Surrogate-model predictions

At the ML-estimated r²SCAN+rVV10 level, BaO2(001) (I4/mmm)/MgRh2O4(100) (Fd-3m) shows a work per unit area to separate the interface into two free surfaces of 1.1 J m-2.
According to ML-estimated r²SCAN+rVV10, TaC(100) (Fm-3m)/PdTe(10-11) (P63/mmc) has a work per unit area to separate the interface into two free surfaces of 1.5 J m-2.
According to ML-estimated r²SCAN+rVV10, NbRu(110) (P4/mmm)/Pd(110) (Fm-3m) has a work per unit area to separate the interface into two free surfaces of 4.7 J m-2.
At the ML-estimated r²SCAN+rVV10 level, MgPd(100) (Pm-3m)/GaN(10-10) (P63mc) (remark: this method failed a lab check: work of separation) shows a work per unit area to separate the interface into two free surfaces of 2.1 J m-2.
According to ML-estimated r²SCAN+rVV10, BaAg2(112) (Imma)/Pa(101) (I4/mmm) has a work per unit area to separate the interface into two free surfaces of 2 J m-2.
At the ML-estimated r²SCAN+rVV10 level, Al(110) (Fm-3m)/BeTe(111)A (F-43m) (remark: this method failed a lab check: work of separation) shows a work per unit area to separate the interface into two free surfaces of 0.7 J m-2.
At the ML-estimated r²SCAN+rVV10 level, P6/mmm YCo5(11-21) on Pnnm CaBr2(010) (remark: this method failed a lab check: work of separation) shows a work per unit area to separate the interface into two free surfaces of 0.7 J m-2.
According to ML-estimated r²SCAN+rVV10, a Zn(0001) coating on Hf-terminated SrHfO3(010) (remark: this method failed a lab check: a work of adhesion's change between two substrates) has a reversible work per unit area to separate the interface into two free surfaces of 0.8 J m-2.
According to ML-estimated r²SCAN+rVV10, P63/mmc Ti2GaN(0001) on Pbcn V2C(010) has a work per unit area to separate the interface into two free surfaces of 5 J m-2.
At the ML-estimated r²SCAN+rVV10 level, TaN(10-10) (P-6m2)/NbO(100) (Pm-3m) shows a work per unit area to separate the interface into two free surfaces of 4.9 J m-2.
At the ML-estimated r²SCAN+rVV10 level, P-3m1 Co2AlSi2(01-11) on P4/mmm FePt(001) shows a work per unit area to separate the interface into two free surfaces of 4.7 J m-2.
At the ML-estimated r²SCAN+rVV10 level, NaHF2(11-20) (R-3m)/RhF3(01-12) (R-3c) shows a work per unit area to separate the interface into two free surfaces of 1.5 J m-2.